crystal; theory; remark; result
Y0.5Bi0.5ScO3/Sr0.5Ca0.5Zr0.5Ti0.5O3 heterojunction grown on SrZr0.75Sn0.25O3(001); an ML model of a dielectric-dependent hybrid with spin–orbit coupling; this method failed a lab check; barrier height for holes going from Y0.5Bi0.5ScO3 to Sr0.5Ca0.5Zr0.5Ti0.5O3 0.90 eV
BaSnO3/KTaO3 heterojunction grown on LaScO3(001); an ML model of a dielectric-dependent hybrid with spin–orbit coupling; this method failed a lab check; barrier height for holes going from BaSnO3 to KTaO3 -0.41 eV
β-Al0.75Ga1.25O3/β-Al1.5Ga0.5O3 heterojunction grown on β-Ga2O3(010); an ML model of a dielectric-dependent hybrid with spin–orbit coupling; this method failed a lab check; barrier height for holes going from β-Al0.75Ga1.25O3 to β-Al1.5Ga0.5O3 0.15 eV
LaInO3/K0.5Na0.5Ta0.75Nb0.25O3 heterojunction grown on SrSnO3(001); an ML model of a dielectric-dependent hybrid with spin–orbit coupling; this method failed a lab check; barrier height for holes going from LaInO3 to K0.5Na0.5Ta0.75Nb0.25O3 0.11 eV
Sr0.5Pb0.5Zr0.5Hf0.5O3/Ba0.5Pb0.5Zr0.5Ge0.5O3 heterojunction grown on SrTiO3(001); an ML model of a dielectric-dependent hybrid with spin–orbit coupling; this method failed a lab check; barrier height for holes going from Sr0.5Pb0.5Zr0.5Hf0.5O3 to Ba0.5Pb0.5Zr0.5Ge0.5O3 0.42 eV
AgTaO3/BaGeO3 heterojunction grown on SrTiO3(001); an ML model of a dielectric-dependent hybrid with spin–orbit coupling; this method failed a lab check; barrier height for holes going from AgTaO3 to BaGeO3 0.38 eV
β-AlGaO3/β-Al0.75Ga1.25O3 heterojunction grown on β-Ga2O3(−201); an ML model of a dielectric-dependent hybrid with spin–orbit coupling; this method failed a lab check; barrier height for holes going from β-AlGaO3 to β-Al0.75Ga1.25O3 -0.07 eV
Sr0.5Pb0.5TiO3/CaZrO3 on LaScO3(001); an ML model of a dielectric-dependent hybrid with spin–orbit coupling; this method failed a lab check; barrier height for holes going from Sr0.5Pb0.5TiO3 to CaZrO3 1.43 eV
KTaO3/BiGaO3 heterojunction grown on SrTiO3(001); an ML model of a dielectric-dependent hybrid with spin–orbit coupling; this method failed a lab check; barrier height for holes going from KTaO3 to BiGaO3 -1.07 eV
SrZrO3/K0.5Ag0.5TaO3 heterojunction grown on LaIn0.25Y0.75O3(001); an ML model of a dielectric-dependent hybrid with spin–orbit coupling; this method failed a lab check; barrier height for holes going from SrZrO3 to K0.5Ag0.5TaO3 -0.70 eV
Na0.5Ag0.5SbO3/CaHf0.5Sn0.5O3 on LaGaO3(001); an ML model of a dielectric-dependent hybrid with spin–orbit coupling; this method failed a lab check; barrier height for holes going from Na0.5Ag0.5SbO3 to CaHf0.5Sn0.5O3 1.22 eV
AgTa0.75Nb0.25O3/Sr0.5Pb0.5TiO3 heterojunction grown on BaTiO3(001); an ML model of a dielectric-dependent hybrid with spin–orbit coupling; this method failed a lab check; barrier height for holes going from AgTa0.75Nb0.25O3 to Sr0.5Pb0.5TiO3 -0.40 eV
AgNbO3/AgTaO3 heterojunction grown on BaTiO3(001); an ML model of a dielectric-dependent hybrid with spin–orbit coupling; this method failed a lab check; barrier height for holes going from AgNbO3 to AgTaO3 0.25 eV
NaSbO3/BaZr0.75Hf0.25O3 heterojunction grown on CaTiO3(001); an ML model of a dielectric-dependent hybrid with spin–orbit coupling; this method failed a lab check; barrier height for holes going from NaSbO3 to BaZr0.75Hf0.25O3 -0.82 eV
AgTaO3/CaTiO3 on La0.5Bi0.5ScO3(001); an ML model of a dielectric-dependent hybrid with spin–orbit coupling; this method failed a lab check; barrier height for holes going from AgTaO3 to CaTiO3 0.41 eV
CaZr0.5Ge0.5O3/LaScO3 heterojunction grown on LaAl0.5Ga0.5O3(001); an ML model of a dielectric-dependent hybrid with spin–orbit coupling; this method failed a lab check; barrier height for holes going from CaZr0.5Ge0.5O3 to LaScO3 -0.77 eV
PbTiO3/NaTa0.25Sb0.75O3 heterojunction grown on PrScO3(001); an ML model of a dielectric-dependent hybrid with spin–orbit coupling; this method failed a lab check; barrier height for holes going from PbTiO3 to NaTa0.25Sb0.75O3 1.57 eV
KTaO3/Sr0.5Ca0.5Sn0.75Ge0.25O3 heterojunction grown on SrTiO3(001); an ML model of a dielectric-dependent hybrid with spin–orbit coupling; this method failed a lab check; barrier height for holes going from KTaO3 to Sr0.5Ca0.5Sn0.75Ge0.25O3 0.26 eV
SrZr0.75Hf0.25O3/K0.5Ag0.5Ta0.25Nb0.75O3 heterojunction grown on LaAl0.25Sc0.75O3(001); an ML model of a dielectric-dependent hybrid with spin–orbit coupling; this method failed a lab check; barrier height for holes going from SrZr0.75Hf0.25O3 to K0.5Ag0.5Ta0.25Nb0.75O3 -0.79 eV
KNb0.5Sb0.5O3/CaZrO3 heterojunction grown on SrZr0.5Ti0.5O3(001); an ML model of a dielectric-dependent hybrid with spin–orbit coupling; this method failed a lab check; barrier height for holes going from KNb0.5Sb0.5O3 to CaZrO3 0.08 eV
β-In0.5Ga1.5O3/β-Al0.25In0.5Ga1.25O3 heterojunction grown on β-Al0.5In0.5GaO3(010); an ML model of a dielectric-dependent hybrid with spin–orbit coupling; this method failed a lab check; barrier height for holes going from β-In0.5Ga1.5O3 to β-Al0.25In0.5Ga1.25O3 -0.09 eV
CaSn0.5Ti0.5O3/K0.5Ag0.5Ta0.5Nb0.5O3 heterojunction grown on NdScO3(001); an ML model of a dielectric-dependent hybrid with spin–orbit coupling; this method failed a lab check; barrier height for holes going from CaSn0.5Ti0.5O3 to K0.5Ag0.5Ta0.5Nb0.5O3 -0.66 eV
β-Al1.5In0.5O3/β-Al0.75In0.25GaO3 heterojunction grown on β-Al0.5Ga1.5O3(−201); an ML model of a dielectric-dependent hybrid with spin–orbit coupling; this method failed a lab check; barrier height for holes going from β-Al1.5In0.5O3 to β-Al0.75In0.25GaO3 -0.08 eV
β-Al0.25In0.5Ga1.25O3/β-AlIn0.5Ga0.5O3 heterojunction grown on β-AlIn0.25Ga0.75O3(−201); an ML model of a dielectric-dependent hybrid with spin–orbit coupling; this method failed a lab check; barrier height for holes going from β-Al0.25In0.5Ga1.25O3 to β-AlIn0.5Ga0.5O3 0.16 eV